# Values estimated by a neural network for materials that may not exist

[ML-r²SCAN+U] MnV₂₂Fe₇O₄₆ [P-1] (remark: without LO-TO splitting): top zone-centre optical mode = 700 cm⁻¹
[ML-DFT (r2SCAN)] Cs₂Al₄SiP₆ [P-4m2] (remark: without LO-TO splitting): top zone-centre optical mode = 486 cm⁻¹
[ML-r²SCAN+U] NaCoF₄ [Pbcn] (remark: without LO-TO splitting): top zone-centre optical mode = 604 cm⁻¹
[ML-DFT (r2SCAN)] NaH3As2O7 [C2/m] (remark: without LO-TO splitting): top zone-centre optical mode = 3484 cm⁻¹